# Properties predicted by machine learning for materials that may not exist (not calculations)

compound & symmetry & case & theory & remark & result \\
\hline
Be₄HfN₄(110) slab & P2/c, monoclinic & from the bulk band edges & ML-r²SCAN & - & IP 4.94 eV \\
Rb2HfTeO6 & Fm-3m & (331) surface & ML-r2SCAN+rVV10 & - & E_surf 1.41 J/m² \\
amorphous Si₃₃.₈Al₅.₈Ca₁.₆O₂₀.₆N₃₈.₂ & - & - & ML-r2SCAN+rVV10 & a learned potential made the glass & ΔE_form -1.71 eV per atom \\
amorphous Ti65La20P15 oxide & - & - & ML-r2SCAN with HSE06's shift & a learned potential made the glass; this method failed a lab check & estimated band gap energy by the Tauc method 4.22 eV \\
CaIn₂P₂ & P6₃/mmc, hexagonal & Ge_{P} & ML-HSE06 & further charges may be stable & (-/0) level relative to the valence band maximum 0.01 eV \\
amorphous Si46Ta46Ti8 oxide & - & - & ML-r²SCAN & a learned potential made the glass & energy of formation per atom -2.93 eV per atom \\
Zn₂As₃O₉ & C2, monoclinic & - & ML-GW (G0W0 from r2SCAN) & - & estimated band gap 5.12 eV \\
amorphous SiO2/HfO2 with an oxide layer of 50% Ac and 50% Tm & - & - & ML-r²SCAN & a learned potential made the glass; this method failed a lab check; the HfO2 is largely crystalline & ΔVth -0.433 V \\